These calculated values have been blurred a little, so none is exact

We ran approximate HSE06 on a complex of substitutional Cl on the Se sublattice and the Se vacancy in zinc-blende ZnSe (remark: the host may rearrange around Cl_Se–v_Se(+1)) and found that its location of ε(+3/+1) above the valence band edge is 1.03 eV.